Calculated results with some random noise added

| formula | symmetry | case | functional | remark | result |
|---|---|---|---|---|---|
| wurtzite aluminum nitride | P63mc | C_N–Ca_Al | approximate hybrid DFT (HSE06) | - | (-/0) acceptor level above the valence band 1.74 eV |
| monoclinic hafnium oxide | - | Sn_Hf–N_i | approximate hybrid DFT (HSE06) | Sn_Hf–N_i(+5) may not be converged | (3+/5+) transition level above the valence band 0.08 eV |
| monoclinic zirconia | P21/c | Ta_Zr–V_Zr | approximate hybrid DFT (HSE06) | the host may rearrange around Ta_Zr–v_Zr(0) | (3-/0) transition level above the valence band 1.66 eV |